## CoBeB (space group No. 33), B and Co on each other's sites, charge: 0
ML-r²SCAN results
energy to exchange two nearby atoms: 3.03 eV

## Co3Bi (space group No. 225), Co and Bi on each other's sites, charge: 0
ML-r²SCAN results
energy to exchange two nearby atoms: 1.21 eV

## NaY2VSe2S2 (space group No. 3), Na and V on each other's sites, charge: 0
ML-r²SCAN results
energy to exchange two nearby atoms: 0.69 eV

## ScMgRhGa (space group No. 216), Ga and Rh on each other's sites, charge: 0
ML-r²SCAN results
energy to exchange two nearby atoms: 0.45 eV

## Y3NbO7 (space group P-1), Y and Nb on each other's sites, charge: 0
ML-r²SCAN results
energy to exchange two nearby atoms: 1.04 eV

## C17H15CdNO6 (space group C2/c), N and O on each other's sites, charge: 0
ML-r2SCAN+rVV10 results
energy to exchange two nearby atoms: 2.61 eV

## RuSi2 (space group No. 64), Ru and Si on each other's sites, charge: 0
ML-r²SCAN results
energy to exchange two nearby atoms: 4.04 eV

## Ni2TiSi (space group No. 225), Si and Ti on each other's sites, charge: 0
ML-r²SCAN results
energy to exchange two nearby atoms: 1.41 eV

## Ni2P (dinickel phosphide) (space group No. 62), Ni and P on each other's sites, charge: 0
ML-r²SCAN results
energy to exchange two nearby atoms: 2.75 eV

## Mn2CoIr (space group No. 123), Mn and Co on each other's sites, charge: 0
ML-r²SCAN results
energy to exchange two nearby atoms: 0.51 eV

## Ba2Sr3Ga4 (space group P21/c), Sr and Ba on each other's sites, charge: 0
ML-r²SCAN results
energy to exchange two nearby atoms: 0.06 eV

## Sr5Se5As2 (space group No. 12), As and Se on each other's sites, charge: 0
ML-r2SCAN+rVV10 results
energy to exchange two nearby atoms: 1.61 eV

## Sc2HfFe (space group No. 63), Sc and Fe on each other's sites, charge: 0
ML-r²SCAN results
energy to exchange two nearby atoms: 1.63 eV

## Hf2Si (dihafnium silicide) (space group No. 140), Si and Hf on each other's sites, charge: 0
ML-r²SCAN results
energy to exchange two nearby atoms: 5.48 eV

## Zr2TaAu (space group Pmmm), Ta and Au on each other's sites, charge: 0
ML-r²SCAN results
energy to exchange two nearby atoms: 0.61 eV

## RhPdAgSn (space group F-43m), Rh and Pd on each other's sites, charge: 0
ML-r²SCAN results
energy to exchange two nearby atoms: 0.07 eV

## Ti8MnSi2 (space group No. 71), Si and Mn on each other's sites, charge: 0
ML-r²SCAN results
energy to exchange two nearby atoms: 0.64 eV

## Cs5Mo2Pt12Au5 (space group Cc), Au and Mo on each other's sites, charge: 0
ML-r²SCAN results
energy to exchange two nearby atoms: 1.22 eV

## Sc3MnGa3Si2 (space group No. 189), Ga and Mn on each other's sites, charge: 0
ML-r²SCAN results
energy to exchange two nearby atoms: 0.98 eV

## SiZn2Te4 (space group No. 166), Si and Zn on each other's sites, charge: 0
ML-r2SCAN+rVV10 results
energy to exchange two nearby atoms: 0.40 eV

## Sc3MgNi2 (space group No. 123), Sc and Ni on each other's sites, charge: 0
ML-r²SCAN results
energy to exchange two nearby atoms: 2.05 eV

## Cu2BaGeS4 (space group No. 31), Cu and Ba on each other's sites, charge: 0
ML-r²SCAN results
energy to exchange two nearby atoms: 2.70 eV

## Sc4PtIn3 (space group No. 123), In and Pt on each other's sites, charge: 0
ML-r²SCAN results
energy to exchange two nearby atoms: 0.48 eV

## Lu3ScO6 (space group Ia-3), Sc and Lu on each other's sites, charge: 0
ML-r²SCAN results
energy to exchange two nearby atoms: -0.09 eV